Approximate values from a learned model for materials that may not exist:

ML-r2SCAN+rVV10 predicts that a film of Zn (0001) on B-terminated aluminium diboride-structured TiB<sub>2</sub> (0001) (remark: this method failed a lab check) has a work of separation of 2.42 J/m².

ML-r2SCAN+rVV10 gives a film of Sr (111) on rock salt-structured NbC (001) (remark: this method failed a lab check) a work of separation of 1.42 J/m².

ML-r2SCAN+rVV10 gives a film of W (110) on aluminium diboride-structured YB<sub>2</sub> (10−11) (remark: this method failed a lab check) a work of separation of 3.67 J/m².

ML-r2SCAN+rVV10 predicts that a film of Ga (010) on shcherbinaite-structured V<sub>2</sub>O<sub>5</sub> (001) (remark: this method failed a lab check) has a work of separation of 1.07 J/m².

ML-r2SCAN+rVV10 predicts that a film of K (110) on Nb-terminated 211 MAX-structured Nb<sub>2</sub>AlC (0001) (remark: this method failed a lab check) has a work of separation of 1.16 J/m².

ML-r2SCAN+rVV10 gives a film of Cu (111) on SiO<sub>2</sub> (100) (rutile type) (remark: this method failed a lab check) a work of separation of 0.37 J/m².

ML-r2SCAN+rVV10 gives a film of Cu (111) on α-MoB-structured WB (112) (remark: this method failed a lab check) a work of separation of 3.53 J/m².

ML-r2SCAN+rVV10 gives Ag(111) on Ta2C(0001) (anti-CdI2 structure) (remark: this method failed a lab check) a work of separation of 3.32 J/m².

ML-r2SCAN+rVV10 gives Ce(001) on Ti-ended TiB2(0001) (aluminium diboride structure) (remark: this method failed a lab check) a work of separation of 3.23 J/m².

ML-r2SCAN+rVV10 gives a film of Pd (001) on rock salt-structured NbC (001) (remark: this method failed a lab check) a work of separation of 3.24 J/m².

ML-r2SCAN+rVV10 predicts that a film of Ru (0001) on K-terminated cubic perovskite-structured KMgF<sub>3</sub> (001) (remark: this method failed a lab check) has a work of separation of 0.33 J/m².

ML-r2SCAN+rVV10 predicts that a film of Ru (0001) on anti-anatase-structured Mo<sub>2</sub>N (100) (remark: this method failed a lab check) has a work of separation of 4.32 J/m².

ML-r2SCAN+rVV10 predicts that a film of Cu<sub>3</sub>Au (111) on MgB-terminated aluminium diboride-structured MgB<sub>2</sub> (10−14) (remark: this method failed a lab check) has a work of separation of 2.47 J/m².

ML-r2SCAN+rVV10 predicts that a film of Bi (0001) on rutile-structured RuO<sub>2</sub> (101) (remark: this method failed a lab check) has a work of separation of 0.76 J/m².

ML-r2SCAN+rVV10 predicts that a film of V (110) on TiSi<sub>2</sub> (010) (C49 type) (remark: this method failed a lab check) has a work of separation of 4.50 J/m².

ML-r2SCAN+rVV10 predicts that a film of Sb (0001) on rock salt-structured LiF (110) (remark: this method failed a lab check) has a work of separation of 0.23 J/m².

ML-r2SCAN+rVV10 gives a film of Ni (111) on tugarinovite-structured MoO<sub>2</sub> (010) (remark: this method failed a lab check) a work of separation of 1.84 J/m².

ML-r2SCAN+rVV10 gives a film of AgMg (110) on Ti-terminated Mn5Si3-structured Ti<sub>5</sub>Si<sub>3</sub> (10−11) (remark: this method failed a lab check) a work of separation of 2.32 J/m².

ML-r2SCAN+rVV10 predicts that a film of Pd (111) on MnP-structured NiSi (111) (remark: this method failed a lab check) has a work of separation of 4.01 J/m².

ML-r2SCAN+rVV10 gives a film of NiAl (110) on Nb-terminated aluminium diboride-structured NbB<sub>2</sub> (0001) (remark: this method failed a lab check) a work of separation of 4.38 J/m².

ML-r2SCAN+rVV10 predicts that Cu(001) on BaWO4(101) (scheelite structure) (remark: this method failed a lab check) has a work of separation of 0.53 J/m².

ML-r2SCAN+rVV10 gives a film of K (110) on Re-terminated rhenium diboride-structured ReB<sub>2</sub> (0001) (remark: this method failed a lab check) a work of separation of 1.07 J/m².

ML-r2SCAN+rVV10 predicts that TiN(001) on Mo2C(111) (ζ-Fe2N structure) (remark: this method failed a lab check) has a work of separation of 2.74 J/m².

ML-r2SCAN+rVV10 gives a film of Fe (110) on Sr-terminated orthorhombic perovskite-structured SrSnO<sub>3</sub> (010) (remark: this method failed a lab check) a work of separation of 1.18 J/m².

ML-r2SCAN+rVV10 gives a film of Pb (111) on FeSi-structured RhSi (110) (remark: this method failed a lab check) a work of separation of 1.35 J/m².

ML-r2SCAN+rVV10 gives Pt3Sn(111) on LaGaO3(120) (orthorhombic perovskite structure) (remark: this method failed a lab check) a work of separation of 1.22 J/m².

ML-r2SCAN+rVV10 gives a film of AgMg (110) on TaN-terminated TaN (0001) (ε-TaN type) (remark: this method failed a lab check) a work of separation of 2.06 J/m².

ML-r2SCAN+rVV10 predicts that a film of Ni (111) on B-type pentoxide-structured Ta<sub>2</sub>O<sub>5</sub> (110) (remark: this method failed a lab check) has a work of separation of 1.39 J/m².

ML-r2SCAN+rVV10 predicts that a film of Ni (001) on monoclinic tungsten trioxide-structured WO<sub>3</sub> (001) (remark: this method failed a lab check) has a work of separation of 1.17 J/m².

ML-r2SCAN+rVV10 predicts that a film of Al (111) on wurtzite-structured BeO (10−10) (remark: this method failed a lab check) has a work of separation of 0.41 J/m².

ML-r2SCAN+rVV10 predicts that a film of CoAl (110) on rock salt-structured BaO (110) (remark: this method failed a lab check) has a work of separation of 1.30 J/m².

ML-r2SCAN+rVV10 predicts that a film of In (101) on Pt-terminated delafossite-structured PtCoO<sub>2</sub> (0001) (remark: this method failed a lab check) has a work of separation of 4.05 J/m².